Values estimated by a neural network (not calculations).

a-SiO2/a-HfO2 heterostructure with a ternary oxide interlayer of 75 cation% Yb and 25 cation% Po by ML-r2SCAN (remark: a learned potential made the glass; this method failed a lab check; the HfO2 is largely crystalline) -> change in threshold voltage -0.600 V
a-SiO2/a-HfO2 heterostructure with a ternary oxide interlayer of 75 cation% Dy and 25 cation% Mo by ML-r2SCAN (remark: a learned potential made the glass; this method failed a lab check; the HfO2 is largely crystalline) -> change in threshold voltage -0.290 V